Approximate values: calculated results with some random noise added.

Modelling I-42m Cu2CdSnTe4(101) on R-3c InF3(01-12) with approximate r²SCAN+rVV10 with HSE06 band edges, one finds that the valence band offset of Cu2CdSnTe4 with respect to InF3 is about 5.11 eV.
For vacancy-mediated vanadium diffusion on the Co sublattice in hcp Co, approximate r2SCAN meta-GGA gives the diffusional activation energy as 2.63 eV.
The approximate r2SCAN meta-GGA vacancy formation energy (Evf) for vacancy-mediated vanadium diffusion on the Au sublattice in fcc Au is about 0.32 eV.
With exchange and correlation described by approximate r2SCAN meta-GGA, the highest solute-jump saddle-point energy Esp for Y migration by the vacancy mechanism in Al2O3 (R-3c, corundum, on Al's site, paired with a vacancy of Al, charge -3) is about 2.43 eV.
Property: binding energy of the complex (> 0 is attractive) for neutral pair from neutral constituents; system: the N-Nb pair (N_S–Nb_W) in 2H-S2W (P63/mmc, hexagonal); approximate HSE06 hybrid DFT value: 0.08 eV.
Using approximate r²SCAN+rVV10 with HSE06 band edges, we find that the valence band offset of BaSrTi2O6 with respect to InGaAs2 for tetragonal BaSrTi2O6(100) [perovskite (110)] on top of tetragonal InGaAs2(112) [zincblende (110)] is about -3.26 eV.
The entry for migration of the Ge_Ti–V_Ti pair in anatase O2Ti (-4 charge state) (remark: The r2SCAN search in 96 sites also met a path whose top is at only about 2.0 eV) records the approximate r2SCAN meta-GGA migration energy in the (1 0 -1) plane as 2.9 eV.
According to approximate r2SCAN meta-GGA, the segregation energy relative to bulk silicon for Sb in place of Ge or Si at the interface of Si0.5Ge0.5 on Si(111) (0.65×10¹⁴ per cm²) (remark: the alloy is an ordered stand-in) equals about 0.0 eV.
In the approximate r²SCAN+rVV10 with HSE06 band edges description of cubic GaSb(100) on top of hexagonal GdInO3(10-10) (remark: 4f levels left out), the conduction band offset of GaSb with respect to GdInO3 is -0.1 eV.
We consider Ge migration by the vacancy mechanism in Cu (Fm-3m, fcc, on Cu's site, paired with a vacancy of Cu), for which the approximate r2SCAN meta-GGA diffusional activation energy is about 1.67 eV.
Using approximate r2SCAN meta-GGA, we find that the energy change on moving the impurity from the interior of InP to the interior of In0.5Al0.5As for Se in place of As or P at the interface of In0.5Al0.5As on InP(001) (1.43×10¹⁴ per cm²) is 0.2 eV.
If approximate r2SCAN meta-GGA is used for F as an interstitial at the interface of In0.25Ga0.75N on GaN(0001) (2.85×10¹⁴ per cm²), the resulting interface segregation energy with respect to a bulk-like site in GaN is about -0.62 eV.
Density functional theory with approximate HSE06 hybrid DFT puts the metastable transition level ε(0/+) measured down from the CBM for O on P's site next to Si on Ga's site in zinc-blende GaP (F-43m) at 1.84 eV.
Here the interface segregation energy with respect to a bulk-like site in AlAs for indium substituted for aluminum or gallium at the interface between AlAs and the GaAs(001) substrate (1.56×10¹⁴ per cm²) is given by approximate HSE06 hybrid DFT as about 0.1 eV.
